Machine-learning estimates, not calculations

- Hf2S(0001) on TiO2(110) (P42/mnm): ML-r²SCAN+rVV10 (remark: this method failed a lab check: work of separation) work of separation 3.63 J/m²
- Au(111) on Sr2Ta2O7(010): ML-r²SCAN+rVV10 (remark: this method failed a lab check: work of separation) work of separation 0.59 J/m²
- R32 Ni3Se2(10-11) on F-43m ZnTe(110): ML-r²SCAN+rVV10 (remark: this method failed a lab check: work of separation) work of separation 0.61 J/m²
- Im-3m Mo(110) on Pm-3m Cu3Au(111): ML-r²SCAN+rVV10 work of separation 3.79 J/m²
- Co2Si(001) on V6Si5(010): ML-r²SCAN+rVV10 work of separation 4.86 J/m²
- Mo3Ge(111) on Pt(111): ML-r²SCAN+rVV10 work of separation 4.9 J/m²
- SrMg(111) on Ni3B(010): ML-r²SCAN+rVV10 work of separation 2.95 J/m²
- FePd(101) on bcc W(110): ML-r²SCAN+rVV10 work of separation 4.62 J/m²
- P63/mmc Nb2AlC(0001) on P63/mmc Tm(10-11): ML-r²SCAN+rVV10 work of separation 3.45 J/m²
- AuZn(100) on TiTc(111): ML-r²SCAN+rVV10 work of separation 3.66 J/m²
- Co2Si(100) on AlB2-type YSi2(10-11): ML-r²SCAN+rVV10 work of separation 3.86 J/m²
- BaS3(101) on Th2N2Te(101): ML-r²SCAN+rVV10 work of separation 0.78 J/m²
- RuB2(001) on Ti2AlN(10-10): ML-r²SCAN+rVV10 work of separation 3.48 J/m²
- δ-NbN(100) on PdHg(101): ML-r²SCAN+rVV10 work of separation 1.71 J/m²
- tetragonal PbTiO3(100) on Bi2OS2(001): ML-r²SCAN+rVV10 work of separation 1.21 J/m²
- Cu(001) on Y2SiO5(−111) (X2 oxyorthosilicate structure): ML-r²SCAN+rVV10 (remark: this method failed a lab check: a work of adhesion's change between two substrates) work of separation 1.06 J/m²